Surrogate-model predictions

Mo5Si3(110) on a SrCl2(110) substrate was studied in surrogate r²SCAN+rVV10 (remark: this method failed a lab check: work of separation), where its work of separation W_sep equals 0.93 J/m^2. Within surrogate r²SCAN+rVV10, Ni3P(110) on a Ti2O3(0001) substrate is found to have a work of separation W_sep of 2.12 J/m^2.